Ba2Ca2V3Pb2F20 (space group Pnma) by ML-r2SCAN+U -> estimated direct band gap 0.7 eV
Na2HPO4 (space group P21/c) by ML-HSE06 -> estimated direct band gap 6.9 eV
CsNaCuAs (space group P2_1/m) by ML-r2SCAN+rVV10 -> estimated direct band gap 0.9 eV
Pd16H14Cl4O3S (space group P-1) by ML-r2SCAN+rVV10 -> estimated direct band gap 0.6 eV
La2Bi3RhO9 (space group Pnma) by ML-BEEF-vdW -> estimated direct band gap 1.1 eV
RbCdInSe3 (space group C2/c) by ML-HSE06 -> estimated direct band gap 2.2 eV
NdAs3S6 (space group P63/mmc) by ML-HSE06 (remark: 4f levels left out) -> estimated direct band gap 1.5 eV
GdSiBO5 (space group P3_1) by ML-SCAN -> estimated direct band gap 4.7 eV
Cu2O(SeO4) (space group Pnnm) by ML-r2SCAN+U -> estimated direct band gap 1.4 eV
FrBaAs (space group P6/m) by ML-r2SCAN+rVV10 -> estimated direct band gap 0.6 eV
BaSrCdP2 (space group Cmc2_1) by ML-HSE06 -> estimated direct band gap 1.5 eV
BaCaLiF7 (space group P21/c) by ML-r2SCAN -> estimated direct band gap 1.7 eV
Ge4H3O2N2I (space group P2_1) by ML-HSE06 -> estimated direct band gap 3.6 eV
LiCuS (space group P6_3/mmc) by ML-r2SCAN -> estimated direct band gap 1.1 eV
CsYBeSe3 (space group Cmcm) by ML-r2SCAN -> estimated direct band gap 2.6 eV
AgZnGaSe3 (space group Cm) by ML-HSE06 -> estimated direct band gap 1.1 eV
Fr2CeF6 (space group P-62m) by ML-r2SCAN -> estimated direct band gap 2.9 eV
Ac2CuZrO6 (space group P21/m) by ML-r2SCAN -> estimated direct band gap 1.1 eV
C7H7WNS6 (space group C2/c) by ML-r2SCAN+rVV10 -> estimated direct band gap 1.5 eV
Sr2MoO5 (space group C2/c) by ML-r2SCAN -> estimated direct band gap 2.4 eV
Sc3InCu4O8F8 (space group R3) by ML-HSE06 -> estimated direct band gap 2.7 eV
Ba2Br2ZnF12 (space group P-1) by ML-r2SCAN+U -> estimated direct band gap 3.8 eV
ordered Cs1.5K1.5Li2I3F2 (space group P4/mbm) by ML-HSE06 -> estimated direct band gap 5.1 eV
Ba2FeTiO5 (space group Immm) by ML-r2SCAN+U -> estimated direct band gap 1.4 eV